According to ML-r2SCAN, RbLiSeO$_{3}$·2H$_{2}$O (P1, no. 1) (temp. 300 K) has a median group speed of heat-conducting phonon modes of 1.91 km s⁻¹.
According to ML-r²SCAN with HSE06 band edges, the O self-interstitial in LiNbO3-type GeMgO$_{3}$ (growth conditions giving the lowest defect formation energy) (remark: further charges may be stable) has a defect formation energy ΔH$_{D}$,q (q = +2, E$_{F}$ = E$_{V}$) of 2.67 eV.
At the ML-r²SCAN+rVV10 level, AcAs$_{2}$NSr$_{3}$ (Immm, no. 71) shows a CB1–CB2 separation of 0.69 eV.
According to ML-r2SCAN, AuCu$_{2}$In$_{2}$ZnZr$_{2}$ (P$\bar{4}$m2, no. 115) has a reflectivity for light of wavelength 550 nm of 45.7 %.
According to ML-r2SCAN, C$_{14}$H$_{12}$ClNO (P$\bar{1}$, no. 2) has an electronic band gap at the r2SCAN level without SOC of 2.96 eV.
At the ML-r2SCAN level, Nb4Zn3Al (I4/mmm) shows a second-order elastic constant C$_{13}$ of 130 GPa.
At the ML-r2SCAN level, MoPtTi$_{2}$ (P4/mmm, no. 123) shows a Debye sound velocity v$_{D}$ of 2.88 km s⁻¹.
At the ML-r2SCAN level, Sr2Sc2Si2O (I4/mmm) shows a shear wave velocity of 3.69 km s⁻¹.